- cubic TmMg(100) on cubic BaZrO3(100): ML-r2SCAN+rVV10 with HSE06 band edges (remark: this method failed a lab check; 4f levels left out) electron barrier 0.3 eV
- tetragonal copper thiogallate (CuGaS2) (I-42d, No. 122): ML-r2SCAN+rVV10 hole mass 0.9 m_e
- triclinic Tl2SiO3 (P-1, No. 2), (120) face: ML-r2SCAN surface energy 0.2 J/m²
- orthorhombic Ca4BiNTe (Cmcm, No. 63), at a temperature of 300 K: ML-r2SCAN+rVV10 isotopically pure lattice thermal conductivity 3 W/(m K)